Surrogate-model predictions

Calculations on V3Sb(110) (Pm-3n) deposited on HfO2(110) (Fm-3m) with estimated r2SCAN+rVV10 (remark: this method failed a lab check: work of separation) yield an ideal work of separation of 3.03 J m⁻².
Calculations on Cu3Al(021) (Pmmn) deposited on Au(100) (Fm-3m) with estimated r2SCAN+rVV10 yield an ideal work of separation of 2.76 J m⁻².
Calculations on CaMg2N2(0001) (P-3m1) deposited on HgI2(001) (P42/nmc) with estimated r2SCAN+rVV10 yield an ideal work of separation of 0.47 J m⁻².
Calculations on Pt(111) (Fm-3m) deposited on V2O5(001) (P21/m) with estimated r2SCAN+rVV10 (remark: this method failed a lab check: work of separation) yield an ideal work of separation of 0.73 J m⁻².